Estimates, from a fitted model

For each compound: ML-estimated elastic constant C44 [GPa]; ML-estimated compression modulus [GPa]; ML-estimated melting temperature [kelvins]
Rb3Sn2Br4Cl3: 4.68 14 620
Al0.8Co3.16Ir3.16W0.88: 184 280 1900
Dy2Ru2O7 (dysprosium ruthenate): 93 200 2000
tetragonal HoCo2P2C (#139): 97 170 1700
Cu0.99Au0.01: 76 140 1300
CaCrPt: 42.9 100 1700
cubic Nb0.8Mo0.2 (#229): 30.9 190 2400
KCl0.58Br0.42: 6.1 17 980
B2CCu2Ho: 51 160 1700
Ba7Zn3S10: 24.2 48 1600
Fe0.97Ni0.03: 117 160 1700
H1.84Se0.16 (P63/mmc): 1.02 3.7 100
Pd0.95Ir0.05: 79 200 1700
ScBr3 (scandium bromide): 6.5 15 1000
MnSiF6: 40.3 25 800
Tl0.7I0.3: 9.8 20 590